Surrogate-model predictions

ML-predicted r²SCAN+rVV10 run on hexagonal CaP(10-10) grown on cubic ZnAl₂O₄(100) finished: work of separation (WoS) = 1.89 J m-2
ML-predicted r²SCAN+rVV10 run on P4/nmm TaMoN(001) on Fm-3m VH2(110) finished: work of separation (WoS) = 1.95 J m-2
ML-predicted r²SCAN+rVV10 run on hexagonal Nb₂GaC(0001) grown on trigonal Hf₂N₂S(0001) (remark: this method failed a lab check: work of separation) finished: work of separation (WoS) = 3.52 J m-2
ML-predicted r²SCAN+rVV10 run on tetragonal CoPt(001) grown on monoclinic NbTe₂(10-1) finished: work of separation (WoS) = 1.77 J m-2
ML-predicted r²SCAN+rVV10 run on bct In(101) grown on cubic MgAl₂O₄(111) (remark: this method failed a lab check: work of separation) finished: work of separation (WoS) = 1.91 J m-2
ML-predicted r²SCAN+rVV10 run on cubic BN(110) grown on cubic LuNiSb(110) finished: work of separation (WoS) = 1.42 J m-2
ML-predicted r²SCAN+rVV10 run on FeB-type ZrGe(110) grown on cubic LaMg(100) finished: work of separation (WoS) = 2.2 J m-2
ML-predicted r²SCAN+rVV10 run on hexagonal Sr(10-11) grown on orthorhombic MgGeN₂(100) (remark: this method failed a lab check: work of separation) finished: work of separation (WoS) = 2.08 J m-2